Estimated by a model fitted to DFT

Compound & Symmetry & System & Method & Result \\
\hline
silicon & - & one Cd atom in place of a host Si atom next to an interstitial Si atom & surrogate HSE06 & neutral-state association energy 3.15 eV \\
orthorhombic Si2N2O & - & Cl_N-O_N complex & ML-estimated HSE06 & binding energy (positive if they attract) (Fermi level at the conduction band's bottom) -0.59 eV \\
h-BN & P63/mmc & Sn on B's site next to W on B's site & surrogate HSE06 & charge-neutral pair binding energy 2.09 eV \\
rock-salt MgO & - & interstitial Cl next to interstitial Co & surrogate HSE06 & binding energy (positive if they attract) (Cl_i(+1) + Co_i(+1) → Cl_i–Co_i(+2)) 0.41 eV \\
monoclinic ZrO2 & - & As_O-N_i complex & estimated HSE06 & pair binding energy at total charge +6 0.41 eV \\
4H-SiC & - & extra, interstitial Co atom beside a Cl atom occupying a C site & surrogate HSE06 & binding energy (positive if they attract) (Cl_C(0) + Co_i(+1) → Cl_C–Co_i(+1)) 1.14 eV \\
monoclinic HfO2 & P21/c & N_O substitutional defect next to a single N atom replacing O & surrogate HSE06 & pair binding energy (N_O(-1) + N_O(-1) → N_O–N_O(-2)) -0.29 eV \\
litharge-type SnO & - & Ge on Sn's site next to Na on Sn's site & estimated HSE06 & binding energy (positive if they attract) (between neutral defects) 0.08 eV \\
hexagonal La2O3 & - & complex of an extra O atom between lattice sites and a single Sn atom replacing La at nearest-neighbour separation & ML-predicted HSE06 & energy lowering upon pairing, Sn_La(+1) + O_i(0) → Sn_La–O_i(+1) 0.04 eV \\
wurtzite AlN & - & nearest-neighbour configuration of Li occupying one Al site and Cd on the Al sublattice & ML-HSE06 & binding energy associated with Cd_Al(0) + Li_Al(+1) → Cd_Al–Li_Al(+1) 0.44 eV \\
alpha-quartz SiO2 & P3221 & Hf occupying one Si site and Si at a site normally held by O on neighbouring sites & surrogate HSE06 & pair binding energy at total charge +4 3.54 eV \\
SiGe, ordered as zinc blende (the real alloy is random) & - & Ag on Si's site next to N on Si's site & surrogate HSE06 & binding energy (positive if they attract) (Ag_Si(0) + N_Si(+1) → Ag_Si–N_Si(+1)) 0.59 eV \\
rutile SnO2 & - & C-on-O substitution and a single Al atom replacing Sn on neighbouring sites & surrogate HSE06 & binding energy (positive if they attract) (Al_Sn(-1) + C_O(+4) → Al_Sn–C_O(+3)) 2.7 eV \\
Cu2O & Pn-3m & N at an interstitial site in the first coordination shell of one Ta atom in place of a host Cu atom & ML-HSE06 & binding energy when E_F lies at the valence band's top 0.34 eV \\
zinc-blende InP & F-43m & complex of Te in place of one P atom and a Zn_In substitution & ML-predicted HSE06 & fixed-charge binding energy for Te_P(+1) + Zn_In(-1) → Te_P–Zn_In(0) 0.56 eV \\
2H-WS2 & - & Ti on the W sublattice paired with substitutional Ga on the S site at nearest-neighbour distance & surrogate HSE06 & binding energy for Ga_S(0) + Ti_W(-2) → Ga_S–Ti_W(-2) 0.04 eV \\
bixbyite In2O3 & - & Zn_In-K_i complex & estimated HSE06 & binding energy (attraction positive) for Zn_In(-1) + K_i(+1) → Zn_In–K_i(0) 0.78 eV \\
α-Al2O3 & - & Mn interstitial with substitutional Hf on the Al site as its nearest neighbour & estimated HSE06 & reaction energy gain for Hf_Al(-1) + Mn_i(-1) → Hf_Al–Mn_i(-2) 1.25 eV \\
germanium & - & Te substituting for Ge next to an extra, interstitial Cl atom & ML-predicted HSE06 & pair binding energy for a Fermi level at mid-gap 0.1 eV \\
cubic Sc2O3 & - & first-neighbour pair formed by one N atom in an interstitial position and S substituting for O & estimated HSE06 & fixed-charge binding energy for S_O(+4) + N_i(+1) → S_O–N_i(+5) 0.21 eV \\
anatase (TiO2) & - & Fe_Ti-Te_O complex & ML-HSE06 & energy released by the reaction Fe_Ti(0) + Te_O(+8) → Fe_Ti–Te_O(+8) 0.61 eV \\
CaF2 & Fm-3m & arsenic in place of one calcium atom next to a Te_F substitution & ML-estimated HSE06 & binding energy (Fermi level at mid-gap) 2.75 eV \\
HfZrO4 & Pc & barium at a hafnium site paired with fluorine substituting for oxygen, an ordered alloy & ML-predicted HSE06 & binding energy (attraction positive) for Ba_Hf(0) + F_O(+1) → Ba_Hf–F_O(+1) 0.59 eV \\
C & Fd-3m & nearest-neighbor pair of an extra, interstitial chlorine atom and an extra, interstitial chlorine atom & surrogate HSE06 & binding energy (positive if they attract) (between neutral defects) 2.2 eV \\
zinc-blende GaAs & - & nearest-neighbour pair of one Cu atom in place of a host Ga atom and Ag occupying one Ga site & ML-predicted HSE06 & stabilization energy of the pair in Ag_Ga(-1) + Cu_Ga(-1) → Ag_Ga–Cu_Ga(-2) 0.06 eV \\
wurtzite GaN & P63mc & first-neighbour pair formed by Al at a site normally held by Ga and the P-on-Ga substitution & ML-estimated HSE06 & stabilization energy of the pair in Al_Ga(0) + P_Ga(0) → Al_Ga–P_Ga(0) 0.1 eV \\
InGaZnO4 & P2/m & 1NN complex of a single Si atom replacing Ga with one Na atom in place of a host In atom, an ordered alloy & estimated HSE06 & binding energy of the neutral pair 2.99 eV \\
B4 ZnO & - & nearest-neighbour configuration of Li at an interstitial site and P substituting for Zn & surrogate HSE06 & binding energy (positive if they attract) (P_Zn(+1) + Li_i(+1) → P_Zn–Li_i(+2)) -0.33 eV \\
ZrSiO4 & I41/amd & Li atom at an interstitial site beside C replacing an O atom & ML-HSE06 & binding energy (positive if they attract) (C_O(+6) + Li_i(+1) → C_O–Li_i(+7)) -1.44 eV \\
bulk 2H-WSe2 & - & P on W's site next to Si on W's site & ML-estimated HSE06 & E_B (neutral) 0.32 eV \\
In0.5Ga0.5As, with In and Ga in alternate (001) planes (the real alloy is mostly random) & - & complex of the Nb_In substitutional defect and one Mg atom in place of a host In atom at nearest-neighbour separation & ML-predicted HSE06 & neutral binding energy 0.5 eV \\
zinc-blende CdTe & F-43m & complex of a Ta_Cd substitution and a vacant cadmium site & ML-HSE06 & binding energy of the pair in charge state +1 0.18 eV \\